In0.5Al0.5P/ZnSe0.8125Te0.1875 on Ge(110) was studied in ML-HSE06 with spin–orbit coupling (remark: this method failed a lab check), where its electron barrier from the first layer into the second equals 0.0 eV.
In0.5Al0.5As0.75Sb0.25/AlAs0.125Sb0.875 on GaSb(110) was studied in ML-HSE06 with spin–orbit coupling (remark: this method failed a lab check), where its electron barrier from the first layer into the second equals 0.8 eV.
Within ML-HSE06 with spin–orbit coupling, an In0.125Ga0.875As0.625Sb0.375/AlAsSb (Sb fraction 0.4375) heterostructure, strained to In0.25Al0.75As (001) (remark: this method failed a lab check) is found to have an electron barrier from the first layer into the second of 0.3 eV.
an InAlP (In fraction 0.625)/Al0.875Ga0.125As0.8125P0.1875 heterostructure, strained to InP (001) was studied in ML-HSE06 with spin–orbit coupling (remark: this method failed a lab check), where its electron barrier from the first layer into the second equals -0.2 eV.